H₁₂C₁₄N₁₃ (space group R3m) / ML-r2SCAN+rVV10 / isochoric specific heat at 298 K 1.1 J/(g K)
Pb2MnReO6 (space group Fm-3m) / ML-DFT-r2SCAN / reflectance (450 nm) 25 %
MgSe (space group P6₃mc), magnesium-on-selenium antisite defect / ML-r2SCAN with HSE06 band edges (remark: further charges may be stable) / transition level below conduction band (+1/0) 1.0 eV
LaYBi (space group I4/mmm) / ML-r2SCAN+rVV10 / Poisson ratio 0.27
NbAlCr2Ni2Ru2 (space group P4/mmm) / ML-DFT-r2SCAN / least unscreened plasma energy over polarisations 2.3 eV
ordered Sc₀.₅Al₀.₅N (space group Pmc2₁) / ML-DFT-r2SCAN / vibrational free energy (1000 K) -139 meV/atom
ordered AgAlS₀.₅Se₁.₅ (space group P312) / ML-r2SCAN and r2SCAN+rVV10 / reflectance below the gap 0.18
scheelite-type NaReO₄ / ML-r2SCAN shifted to the HSE06 gap / onset of direct absorption at 10 per μm 5.5 eV